Estimates, from a fitted model

# ML-estimated Poissons ratio; ML-estimated heat of formation [eV/atom]; ML-estimated volume per atom [Å³]; ML-estimated shear modulus G [GPa]; ML-estimated modulus of compression [GPa]
YGaTe = 0.26 -1.13 26 29 51
F2 = 0.27 -0.22 15.2 3.5 4.01
ZrGe0.0094C0.9306 = 0.19 -1.06 13.3 170 220
Nb0.9Hf0.1V = 0.38 -0.07 16.3 40 171
Rh2Dy2SrO7 = 0.31 -2.61 12.3 73 169
Ge0.95Ga0.05O = 0.24 -1.39 16.0 29 44.4
Nb3TaErLa11O28 = 0.27 -3.61 14.8 64 115
Zr2Y2S7 = 0.28 -2.07 22 40 78
Ba0.42Ni4Sn6.58Sb5.42 = 0.27 -0.27 23 44 85
Dy2Mn3 = 0.22 -0.12 19.3 38 71
Cu3CoIn6N6 = 0.33 -0.04 14.6 51 129
CuCdAsS3 = 0.32 -0.40 21 20 49.2
Tm2RbI7Cl2 = 0.28 -1.62 41 6.2 12.0
Ti3Zr2C3Sn2 (Fm-3m) = 0.23 -0.88 14.9 100 159
Cu3Bi0.94Sn0.06S4 (I-42m, tetragonal) = 0.35 -0.29 20 21 70
KCo2BP (Cmcm) = 0.23 -0.44 15.9 41 60